Surrogate-model predictions

Formula, Space group, System, Theory, Remark, Result
polar orthorhombic HfO2, Pca21, Ca at the Hf position next to Mn at an interstitial site, ML-HSE06 hybrid DFT, -, E_bind (positive means attraction) for neutral defects 5.44 eV
cubic BAs, F-43m, As on B's site next to interstitial Cl, estimated HSE06 hybrid DFT, shallow levels aren't counted, (2+/+) defect level above the top of the valence band 0.01 eV
ordered ferroelectric HfZrO4, -, "interstitial Fe (Fe(i)) diffusion, 3+ charge state", ML-predicted r2SCAN meta-GGA, -, migration barrier 2.51 eV
α-quartz GeO2, P3121, Sc on Ge's site next to interstitial Li, ML-estimated HSE06 hybrid DFT, shallow levels aren't counted, (+/0) defect level below the bottom of the conduction band 4.47 eV
Si, -, Mn at an interstitial site next to Mn at an interstitial site, ML-predicted HSE06 hybrid DFT, shallow levels aren't counted, (2+/+) defect level above the top of the valence band 0.69 eV
diamond (C), -, Al at a substitutional site next to N at an interstitial site, estimated HSE06 hybrid DFT, -, E_bind (positive means attraction) for Al(C)′ + N(i)′ -> (Al(C)–N(i))′′ -0.14 eV
2H-WS2, P63/mmc, interstitial H next to interstitial O, estimated HSE06 hybrid DFT, -, E_bind (positive means attraction) for H(i)′ + O(i)^× -> (H(i)–O(i))′ 1.52 eV
InP, -, Ni at the In position next to vanadium at an interstitial site, surrogate HSE06 hybrid DFT, -, E_bind (positive means attraction) for Ni(In)′ + vanadium(i)^•• -> (Ni(In)–vanadium(i))^• 1.06 eV
CaF2, Fm-3m, "Sn migration by the interstitial mechanism, fluorite-type, charge 0", ML-predicted HSE06 hybrid DFT, -, migration barrier 0.84 eV
monoclinic ZrO2, P21/c, B at the Zr position next to a Zr vacancy, estimated HSE06 hybrid DFT, -, E_bind (positive means attraction) for B(Zr)′ + V(Zr)^× -> (B(Zr)–V(Zr))′ 0.97 eV
β-Ga2O3, C2/m, Ta on Ga's site next to interstitial Cr, ML-predicted HSE06 hybrid DFT, -, E_bind (positive means attraction) for Ta(Ga)^•• + Cr(i)^••• -> (Ta(Ga)–Cr(i))^••••• -1.84 eV
3C-SiC, -, P at the C position next to Sn at the Si position, ML-estimated HSE06 hybrid DFT, -, E_bind (positive means attraction) for neutral defects -0.26 eV
β-Si3N4, P63/m, N on the Si site next to Ti at the Si position, ML-predicted HSE06 hybrid DFT, shallow levels aren't counted, (0/−) defect level above the top of the valence band 2.28 eV
h-BN, P63/mmc, F at the N position next to Mg at the B position, estimated HSE06 hybrid DFT, -, E_bind (positive means attraction) for F(N)^× + Mg(B)′ -> (F(N)–Mg(B))′ 2.71 eV
rutile TiO2, -, "interstitial Se (Se(i)) diffusion, 2+ charge state", ML-predicted HSE06 hybrid DFT, -, migration barrier 1.07 eV
rhombohedral perovskite LaAlO3, -, Ga at the La position next to Sn at the La position, ML-HSE06 hybrid DFT, -, "E_bind (positive means attraction) for n-type limit, E_F = E_c 0.16 eV"
wurtzite AlN, P63mc, Sc on Al's site next to interstitial Na, surrogate HSE06 hybrid DFT, -, E_bind (positive means attraction) for Sc(Al)^× + Na(i)′ -> (Sc(Al)–Na(i))′ 0.84 eV
HfSiO4, I41/amd, "Ag migration by the interstitial mechanism, zircon-type, charge +2", ML-estimated HSE06 hybrid DFT, -, migration barrier 0.32 eV
Y2O3, Ia-3, "Ni migration by the vacancy mechanism, bixbyite, on Y's site, paired with a vacancy of Y, charge -2", ML-estimated HSE06 hybrid DFT, -, migration barrier 2.48 eV
bixbyite In2O3, Ia-3, Li on In's site next to Se on O's site, ML-predicted HSE06 hybrid DFT, -, E_bind (positive means attraction) for neutral defects 3.36 eV
InGaZnO4, P2/m, "Mn on Zn's site next to interstitial O, an ordered alloy", estimated HSE06 hybrid DFT, -, E_bind (positive means attraction) for Mn(Zn)^• + O(i)^• -> (Mn(Zn)–O(i))^•• 0.18 eV
antiferrodistortive SrTiO3, -, C at the O position next to K at an interstitial site, ML-predicted HSE06 hybrid DFT, shallow levels aren't counted, (5+/+) defect level above the top of the valence band 2.57 eV
GaN, -, As at the Ga position next to Mn at the Ga position, ML-predicted HSE06 hybrid DFT, shallow levels aren't counted, (2+/+) defect level above the top of the valence band 0.74 eV
orthorhombic NiSi, -, Si-vacancy-assisted migration of Si-site O, surrogate r2SCAN meta-GGA, -, migration barrier 1.47 eV
TiN, -, N-vacancy-assisted migration of N-site Pd, ML-estimated r2SCAN meta-GGA, -, migration barrier 3.29 eV
θ-Al2O3, -, Sn at the Al position next to H at an interstitial site, ML-HSE06 hybrid DFT, shallow levels aren't counted, (2+/0) defect level above the top of the valence band 3.28 eV
α-quartz SiO2, P3221, Ga at the O position next to Y at the Si position, ML-predicted HSE06 hybrid DFT, -, E_bind (positive means attraction) for neutral defects 4.52 eV
zinc-blende SiGe, F-43m, "Sc on Ge's site next to Se on Ge's site, an ordered alloy", ML-predicted HSE06 hybrid DFT, -, E_bind (positive means attraction) for Sc(Ge)′ + Se(Ge)^•• -> (Sc(Ge)–Se(Ge))^• 0.77 eV
cubic Sc2O3, -, Sc vacancy next to Cu at an interstitial site, estimated HSE06 hybrid DFT, -, E_bind (positive means attraction) for V(Sc)′′ + Cu(i)^•• -> (V(Sc)–Cu(i))^× 3.62 eV
hexagonal La2O3, P-3m1, N on O's site next to Ti on La's site, surrogate HSE06 hybrid DFT, -, E_bind (positive means attraction) for neutral defects 2.06 eV
ZnO, -, "interstitial Sn (Sn(i)) diffusion, neutral charge state", ML-predicted HSE06 hybrid DFT, -, migration barrier 0.96 eV
MgO, Fm-3m, vacancy of Mg next to interstitial F, ML-predicted HSE06 hybrid DFT, -, E_bind (positive means attraction) for neutral defects 2.83 eV